Estimated by a model fitted to DFT

estimated HSE06 gives the Zn-vacancy pair (Zn_Hf–V_Si) in HfSiO4 [I4_1/amd] (remark: shallow levels aren't counted) an ε(3-/6-) − E_v of 3.65 eV.

estimated HSE06 predicts that the B-Na pair (B_C–Na_i) in 4H-SiC [P6_3mc] (remark: shallow levels aren't counted) has an ε(+/0) − E_v of 0.21 eV.

ML-HSE06 gives the O-P pair (O_Ge–P_Si) in zinc-blende Si0.5Ge0.5 (chemically ordered alloy) (remark: shallow levels aren't counted) an ε(+/0) − E_v of 0.77 eV.

ML-estimated HSE06 predicts that the Mg-Se pair (Mg_Ga–Se_O) in monoclinic Ga2O3 (remark: shallow levels aren't counted) has an ε(5+/3+) − E_v of 1.16 eV.

ML-HSE06 predicts that the Sn-N pair (Sn_C–N_i) in cubic diamond (C) (remark: shallow levels aren't counted) has an ε(+/0) − E_v of 1.98 eV.

ML-estimated HSE06 predicts that the Te-Cl pair (Te_O–Cl_i) in α-Al2O3 (remark: shallow levels aren't counted) has an ε(+/0) − E_v of 3.55 eV.

surrogate HSE06 gives the Cu-H pair (Cu_i–H_i) in ordered Hf0.5Zr0.5O2 [Pc] (chemically ordered alloy) (remark: shallow levels aren't counted) an ε(3+/2+) − E_v of 2.09 eV.

ML-HSE06 gives the Mo-Nb pair (Mo_Hf–Nb_Hf) in baddeleyite-type HfO2 (remark: shallow levels aren't counted) an ε(2+/+) − E_v of 3.05 eV.

ML-predicted HSE06 predicts that the F-Sb pair (F_O–Sb_Zn) in ZnO (remark: shallow levels aren't counted) has an ε(2+/+) − E_v of 2.08 eV.

ML-HSE06 gives the Be-N pair (Be_Al–N_Al) in AlN (remark: shallow levels aren't counted) an ε(2+/+) − E_v of 0.1 eV.

ML-predicted HSE06 predicts that the As-Mg pair (As_In–Mg_In) in InP (remark: shallow levels aren't counted) has an ε(+/0) − E_v of 0.87 eV.

surrogate HSE06 predicts that the Al-Au pair (Al_Ge–Au_Ge) in Ge (remark: shallow levels aren't counted) has an ε(0/-) − E_v of 0.15 eV.